Estimates, from a fitted model

Columns: ML-estimated fundamental band gap [eV]; ML-estimated static dielectric constant
BaCoNSe (space group Cmcm): 0.52 15
CuSbSO (space group P4/nmm): 1.43 64
Li2SeO3: 5.27 7.0
Al2Ge0.9Sn0.1SrS6: 3.29 12
Bi0.68Dy0.32VO4: 2.60 27
CsCd0.15Hg0.85I3: 2.41 10
Ga0.8B0.2N (space group F-43m): 3.79 10
ZnSe0.95O0.05: 2.49 9
Cu0.1Na2.9SeH: 2.79 10
Rb2La2Ge3O10 (space group I4/mmm): 4.55 14
Cs0.4Rb0.6Tl0.84Cl3: 2.70 9
SnS3O8: 4.54 11
Hf0.06Zr0.94H2C2O6: 4.77 7.7
Nd0.03Sm1.97O3 (space group P-3m1): 4.87 21
Co2TmP3O12: 2.74 8
Ge0.9Sn0.1O2 (space group P4_2/mnm): 4.48 14
Y4N2O3: 2.95 19
K2SnCl5.1H0.9: 3.94 9
Bi0.29Dy0.71O4V: 2.84 19
C0.05Ge0.95O2: 4.94 7.5
Na2O0.01Te0.99: 2.26 7.7
K3TiAgSe4: 1.92 8
Tl4SnO3: 1.39 21
Li2EuSnSe4: 1.99 12
TbBS2.75O0.25: 2.79 13
Li3In3Sb2Te6O21: 3.96 15
Ba12Zr17(B4O29)2: 4.72 23
KRbSe4Tb2: 2.89 11
BaFe2O3: 1.21 19
Rb2ZnSn3Hg2Se10: 1.81 12
Y3LaO6: 5.52 15
Ba2YLuTe5: 1.33 16